Calculated results with some random noise added

monoclinic HfO2, O_i defect and W on the Hf sublattice on neighbouring sites / approximate HSE06 / binding energy with the Fermi level at the host's own trapped hole's level: -1.65 eV
Al2O3 (space group C2/m), +2 state of mobile interstitial Ni, θ-phase, unpaired electrons: 2 / approximate r2SCAN / long-range migration barrier (along [0 1 0]): 0.14 eV
monoclinic ZrO2, interstitial F atom directly beside Ga at a site normally held by Zr / approximate HSE06 (remark: the host may rearrange around F_i(0); F_i can rearrange into a lower defect) / neutral-state association energy: 2.12 eV